# Predictions of a model fitted to DFT for possibly hypothetical materials (not simulated directly)

ML-r2SCAN with HSE06 band edges run on AuPb₃ on AlGaN₂(0001̄) (remark: this method failed a lab check) finished: n-type Schottky barrier = 2.9 eV
ML-r2SCAN+rVV10 run on Mg₃In₃AgSnGe₄As₁₂ [C2] finished: modulus of rigidity (G) = 27 GPa
ML-DFT-HSE06 run on Cs₂LaNpS₄ [P2₁/c] finished: estimated energy band gap = 1.5 eV
ML-r2SCAN+rVV10 run on Sb₄H glass (2.268 g/cm3) (remark: a learned potential made the glass) finished: energy of formation = 0.2 eV atom⁻¹
ML-DFT-r2SCAN run on CoPb on amorphous ZrO2 (remark: a learned potential made the glass; this method failed a lab check) finished: WF_eff = 4.2 eV
ML-DFT-r2SCAN run on Sr₅YAg₄ [P4/mmm] finished: modulus of rigidity (G) = 14 GPa
ML-DFT-r2SCAN run on YIr₆Al₁₂ [R3̄m] finished: modulus of rigidity (G) = 76 GPa
ML-DFT-r2SCAN run on hafnium metal (Hf) [P6/mmm], single aluminum impurity atom finished: E_sol relative to the pure solute element = -0.5 eV
ML-r2SCAN+rVV10 run on (112̄0) ordered SnS₀.₂₅Se₀.₇₅ surface [R3m], from the bulk band edges finished: valence band maximum below the vacuum level = 4.4 eV
ML-DFT-r2SCAN run on K₄Ge₃Si₁₆N₄ [P4̄3n], neutral Si vacancy (V_Si), Si-rich finished: E_form = 2.2 eV
ML-r2SCAN+rVV10 run on Si₂₆.₅B₃.₉Mg₂.₈Lu₂.₁O₆₄.₇ glass (remark: a learned potential made the glass) finished: energy of formation = -3.0 eV atom⁻¹
ML-r2SCAN+rVV10 run on Mo(110) contact to ZrS₂ monolayer finished: unrelaxed work of separation W_sep = 2.5 J/m2
ML-DFT-r2SCAN run on Bi3Rh on amorphous ZrO2 (remark: a learned potential made the glass; this method failed a lab check) finished: WF_eff = 4.3 eV
ML-HSE06 + spin-orbit coupling run on GaAs0.1875Sb0.8125/Al0.6875Ga0.3125As0.6875Sb0.3125 on Si(001) (remark: this method failed a lab check) finished: ΔEv (first layer relative to the second layer) = 0.8 eV
ML-r2SCAN with HSE06 band edges run on VZn₃ on BP(110) (remark: this method failed a lab check) finished: n-type Schottky barrier = 1.3 eV
ML-DFT-r2SCAN run on KNpO₂(NO₃)₃ [C2/c] finished: total (electronic + ionic) dielectric constant = 4.9